Approximate values from a learned model for materials that may not exist (not calculations):

| Compound | Symmetry | Theory | Formation enthalpy [eV per atom] |
|---|---|---|---|
| Cs₂WCl₄F₂ | C2/m, no. 12 | ML-r2SCAN+U | -2.1 |
| Zr2Se3S3 | Pm | ML-r2SCAN+rVV10 | -1.3 |
| Ca₄Pr₂MgZn₇ | P4/mmm, no. 123 | ML-DFT-r2SCAN | -0.2 |
| Na₆Mo₁₁S₃₃O₃ | Pc, no. 7 | ML-DFT-r2SCAN | -0.9 |
| Zr16B31C | P-6m2 | ML-DFT-r2SCAN | -1.0 |
| Rb₂SrO₂ | P3̄m1, no. 164 | ML-DFT-r2SCAN | -1.7 |
| CH₂ClI | Pna2₁, no. 33 | ML-r2SCAN+rVV10 | -0.1 |
| Sn2Sc2GaB5 | P-3m1 | ML-DFT-r2SCAN | -0.5 |
| Ga3CuSnAsO4 | P63/mmc | ML-r2SCAN+rVV10 | -1.3 |
| La₂PdPt | Amm2, no. 38 | ML-DFT-r2SCAN | -1.1 |
| LaNiTeS₇Cl₃ | P3̄m1, no. 164 | ML-r2SCAN+rVV10 | -0.8 |
| GdBi₂SeS₂O₉F₃ | I4̄, no. 82 | ML-DFT-r2SCAN | -2.0 |
| As₂Se₂S | P4̄2m, no. 111 | ML-r2SCAN+rVV10 | -0.1 |
| KV5Cu6Si2As4 | P3 | ML-DFT-r2SCAN | -0.4 |
| LaInSn₂Ge₂Pd₄ | Pmmn, no. 59 | ML-DFT-r2SCAN | -0.6 |
| BaCu2Ga | P63/mmc | ML-DFT-r2SCAN | -0.2 |